These calculated values have been blurred a little, so none is exact

Compound	Case	Method	Remark	0/-1 transition level relative to the CBM (downward) [eV]
m-HfO2	Sn on Hf's site next to a vacancy of Hf	approximate HSE06	the host may rearrange around Sn_Hf–v_Hf(0); the host may rearrange around Sn_Hf–v_Hf(-1); Sn_Hf–v_Hf can rearrange into a lower defect	4.21